# Surrogate-model predictions for known or invented materials

ML-r2SCAN+rVV10 with HSE06 band edges gives S on Cd's site in BaCdS2 in P3m1 (in the growth that favours it most) (remark: further charges may be stable) a formation energy with Fermi level at valence band top (charge +2) of 0.4 eV.
ML-r2SCAN with HSE06 band edges predicts that a v_S center in monoclinic AuGaSeS in Cc, No. 9 (in the growth that favours it most) (remark: further charges may be stable) has a formation energy with Fermi level at valence band top (charge +2) of 1.6 eV.